Surrogate-model predictions.

[ML-r²SCAN] TiS on AlN(0001): areal energy density of the interface = 1.54 J/m^2
[ML-r²SCAN] NiB on Cd2SeTe(110): areal energy density of the interface = 1.03 J/m^2
[ML-r²SCAN] Si(111) with a Zr3Ga2 overlayer: areal energy density of the interface = -0.02 J/m^2
[ML-r²SCAN] AlAs(001) with a WB2 overlayer: areal energy density of the interface = 1.90 J/m^2
[ML-r²SCAN] AlN(10-10) with a ScRh3 overlayer: areal energy density of the interface = 1.62 J/m^2
[ML-r²SCAN] β-Ga2O3(001) with a C49-TiSi2 overlayer: areal energy density of the interface = -0.74 J/m^2
[ML-r²SCAN] Cd2SeTe(001) with a TiCu overlayer: areal energy density of the interface = -0.17 J/m^2
[ML-r²SCAN] 6H-SiC(0001) with a NbS overlayer: areal energy density of the interface = 1.61 J/m^2
[ML-r²SCAN] IrGe on diamond(110): areal energy density of the interface = 4.00 J/m^2
[ML-r²SCAN] BeTe(110) with a HfN overlayer: areal energy density of the interface = 1.09 J/m^2
[ML-r²SCAN] O-terminated diamond(111) with a NbIr3 overlayer: areal energy density of the interface = -1.84 J/m^2
[ML-r²SCAN] Ga2AsP(110) with an IrSn overlayer: areal energy density of the interface = 0.72 J/m^2